At the ML-r²SCAN level, a (210)-oriented surface of CaS (Fm3̄m) (from the bulk band edges) shows an ionization potential of 5.1 eV. According to ML-HSE, a (11̄0)-oriented surface of LuNaP₂S₆ (P1̄) (from the bulk band edges) has an ionization potential of 6.7 eV. According to ML-r²SCAN, a (123̄2)-oriented surface of ScZnAgTe₃ (R3m) (from the bulk band edges) has an ionization potential of 5.0 eV. At the ML-HSE level, a (0001)-oriented surface of Sr₂Li₃NaS₄ (P3m1) (from the bulk band edges) shows an ionization potential of 4.3 eV. At the ML-HSE level, a (111)-oriented surface of Mn₂WP₁₂ (C2/c) (from the bulk band edges) shows an ionization potential of 5.4 eV. According to ML-r2SCAN+U, the (10-14) surface of CaNi(SeO4)2 (R-3) (from the bulk band edges) has an ionization potential of 8.1 eV. According to ML-HSE, a (112̄0)-oriented surface of TiNiBa₂O₆ (R3m) (from the bulk band edges) has an ionization potential of 7.1 eV. At the ML-HSE level, the (201) surface of Sc2(NH2)F5 (C2) (from the bulk band edges) shows an ionization potential of 9.0 eV.